Calculated results with some random noise added

α-Al$_2$O$_3$, Ge replacing Al complexed with Zn replacing Al by approximate hybrid DFT (HSE06) -> (2−/0) thermodynamic transition level above the valence band edge 5.76 eV
baddeleyite-type HfO$_2$, native O interstitial complexed with a native O interstitial by approximate hybrid DFT (HSE06) -> pairing energy (O$_{i}^{+}$ + O$_{i}^{+}$ -> (O$_{i}$-O$_{i}$)$^{2+}$, energy cost of separating the pair) 0.45 eV
α-quartz SiO2 [P3221], Sn on Si's site next to interstitial Cu by approximate hybrid DFT (HSE06) (remark: the host may rearrange around Sn_Si–Cu_i(-1)) -> (−/+) thermodynamic transition level above the valence band edge 4.51 eV
Si, Sn at a substitutional site complexed with interstitial Li by approximate hybrid DFT (HSE06) -> pairing energy (neutral pair from neutral constituents, energy cost of separating the pair) -0.33 eV
BN [F-43m], Ge migration by the interstitial mechanism, zinc-blende, charge +2 by approximate DFT (r2SCAN) -> migration barrier in all three dimensions 5.04 eV
4H-SiC, Cl replacing C complexed with Mg replacing Si by approximate hybrid DFT (HSE06) -> (−/0) thermodynamic transition level above the valence band edge 2.73 eV
GaSb, Be replacing Ga complexed with a Ga-on-Sb antisite by approximate hybrid DFT (HSE06) (remark: Ga_Sb(0) may not be converged) -> pairing energy (Be$_{Ga}^{-}$ + Ga$_{Sb}^{0}$ -> (Be$_{Ga}$-Ga$_{Sb}$)$^{-}$, energy cost of separating the pair) 0.38 eV
GaAs, Cu replacing Ga complexed with S replacing As by approximate hybrid DFT (HSE06) -> (−/0) thermodynamic transition level above the valence band edge 0.17 eV
β-Ga$_2$O$_3$ [C2/m], N replacing O complexed with an O vacancy defect by approximate hybrid DFT (HSE06) -> (2+/3+) thermodynamic transition level below the conduction band edge 2.83 eV
MgO [Fm-3m], P migration by the interstitial mechanism, rock-salt, charge -1 by approximate hybrid DFT (HSE06) -> migration barrier in all three dimensions 0.76 eV
wurtzite AlN [P63mc], O on N's site next to O on N's site by approximate hybrid DFT (HSE06) -> (0/2+) thermodynamic transition level above the valence band edge 4.85 eV
A-La$_2$O$_3$, Ge replacing La complexed with a La vacancy defect by approximate hybrid DFT (HSE06) (remark: Ge_La–v_La can rearrange into a lower defect) -> pairing energy (Ge$_{La}^{+}$ + v$_{La}^{3-}$ -> (Ge$_{La}$-v$_{La}$)$^{2-}$, energy cost of separating the pair) 0.41 eV